Surrogate-model predictions

formula	symmetry	case	theory	remark	result
InP	-	complex formed by a Cl-on-P substitution and a Zn-on-In substitution	ML-HSE06 hybrid DFT	-	E_bind (> 0 is attractive) for E_F at the CBM 0.55 eV
SiC	P63mc	O migration by the vacancy mechanism, 4H, on Si's site, paired with a vacancy of Si, charge -2	ML-HSE06 hybrid DFT	-	migration barrier 6.39 eV
AlAs	-	C interstitial migration, -1 charge state	surrogate r2SCAN meta-GGA	-	migration barrier 1.01 eV
CoSi2	Fm-3m	Ti migration by the vacancy mechanism, fluorite-type, on Si's site, paired with a vacancy of Si	estimated r2SCAN meta-GGA	-	migration barrier 2.04 eV
monoclinic Ga₂O₃	-	complex formed by a C-on-Ga substitution and a Cu-on-Ga substitution	surrogate HSE06 hybrid DFT	-	E_bind (> 0 is attractive) for neutral defects 3.5 eV
TiSi2	Fddd	F migration by the vacancy mechanism, C54, on Ti's site, paired with a vacancy of Ti	ML-r2SCAN meta-GGA	-	migration barrier 3.67 eV
monoclinic ZrO₂	-	complex formed by an O vacancy and the Na interstitial	ML-estimated HSE06 hybrid DFT	shallow levels aren't counted	(3+/+) CTL above the VBM 3.49 eV
Si	-	complex formed by a substitutional Cl impurity and a substitutional Ge impurity	surrogate HSE06 hybrid DFT	-	E_bind (> 0 is attractive) for E_F at the VBM 0.14 eV